Surrogate-model predictions

Calculations on Sr_i migration in hexagonal lanthana (q=+2) with ML-estimated DFT-r2SCAN yield a migration barrier of 1.51 eV.